Calculated results with some random noise added

carbon (Fd-3m, #227), P-S pair (P_C–S_C) / approximate HSE06 / binding energy (positive if they attract) (P_C(0) + S_C(-1) + e⁻ → P_C–S_C(-2)): 2.2 eV
wurtzite GaN (P63mc), In on Ga's site next to Si on Ga's site / approximate HSE06 / binding energy (positive if they attract) (between neutral defects): 0.13 eV